Co4Au3Te (space group P63/mmc)
functional: ML-DFT (r2SCAN)
shear modulus: 29.7 GPa

sodium erbium sulfide NaErS2 (space group R-3m, No. 166), point defect Cl_S
functional: ML-r²SCAN with HSE06 band edges
remark: further charges may be stable; 4f levels left out
transition level above valence band (+1/0): 3.18 eV

copper mercury gallium telluride CuHg2GaTe4 (space group P222_1, No. 17), temperature: 300
functional: ML-DFT (r2SCAN)
mean lattice thermal conductivity with one isotope of each element at 300 K by the Boltzmann equation in r2SCAN: 0.87 W/(m K)

Nb4GeB (space group P4/nbm), (211) surface
functional: ML-DFT (r2SCAN)
surface energy: 2.54 J/m2

In0.375Ga0.625As/Zn0.6875Mg0.3125Se on GaAs(110)
functional: ML-HSE06 + SOC
remark: this method failed a lab check
electron barrier from the first layer into the second: 0.44 eV

Mo(110) on SrO(110) (rock salt structure)
functional: ML-r²SCAN+rVV10
remark: this method failed a lab check
work of separation: 1.67 J/m²

GdBa11PSe4S7 (2 1 2) (space group Pc, No. 7)
functional: ML-r²SCAN+rVV10
surface energy: 0.53 J/m2

cesium scandium selenide CsScSe2 (space group P6_3/mmc, No. 194), diffusion of interstitial Cs, ion charge: 1, path: the easiest
functional: ML-r²SCAN+rVV10 on a learned potential's paths
migration barrier: 0.14 eV

amorphous (Ta2O5)0.587(Y2O3)0.337(GeO2)0.077
functional: ML-r²SCAN+rVV10
remark: a learned potential made the glass
formation energy: -3.28 eV/atom

RuAl (110)/fluorite-structured CaF2 (110) interface
functional: ML-r²SCAN+rVV10
remark: this method failed a lab check
work of separation: 0.56 J/m²

B5H9 (space group I4mm, No. 107)
functional: ML-hybrid DFT (HSE06)
estimated band gap: 6.77 eV

Mg4Sb3AsAu4 (space group R-3m, No. 166)
functional: ML-DFT-PBEsol
bulk modulus: 79 GPa